Surrogate-model predictions for real and hypothetical materials (not simulated directly)

[ML-r²SCAN with HSE06 band edges] TiSi on 3C-SiC(001) (remark: this method failed a lab check): electron barrier = 0.29 eV
[ML-r²SCAN with HSE06 band edges] Lu3Si5 on 4H-SiC(000-1) (remark: this method failed a lab check): electron barrier = 1.77 eV
[ML-r²SCAN with HSE06 band edges] Ir on AlGaN2(000-1) (remark: this method failed a lab check): electron barrier = 1.97 eV
[ML-r²SCAN with HSE06 band edges] InBi on ZnO(10-10) (remark: this method failed a lab check): electron barrier = 0.02 eV
[ML-r²SCAN with HSE06 band edges] ZrPt3 on AlGaAs2(001) (remark: this method failed a lab check): electron barrier = 0.90 eV
[ML-r²SCAN with HSE06 band edges] InGaAs2(001)–Ni3B interface (remark: this method failed a lab check): electron barrier = 0.03 eV
[ML-r²SCAN with HSE06 band edges] diamond(110)–ScNi interface (remark: this method failed a lab check): electron barrier = 4.30 eV
[ML-r²SCAN with HSE06 band edges] ZnO(000-1)–Mo3Ga interface (remark: this method failed a lab check): electron barrier = 0.06 eV